1. K₂MoO₂Se₂ [C2/c]: ML-r2SCAN and r2SCAN+rVV10 refractive index 1.99